Estimates from a network trained on simulations (not simulated directly)

lithium aluminum hafnium fluoride (LiAlHf₂F₁₂) in P-31c | ML-DFT (r2SCAN) | ΔEf -3.9 eV per atom